Calculated results with some random noise added

[approximate HSE] monoclinic HfO2, complex of substitutional fluorine on the oxygen site and substitutional indium on the hafnium site (remark: the host may rearrange around In_Hf(+1)): binding energy (positive if they attract) (Fermi level at the host's own trapped hole's level) = 0.04 eV
[approximate HSE] GaP, complex of substitutional sulfur on the phosphorus site and a vacant gallium site (remark: v_Ga can rearrange into a lower defect): binding energy (positive if they attract) (S_P(+1) + v_Ga(-3) → S_P–v_Ga(-2)) = 1.64 eV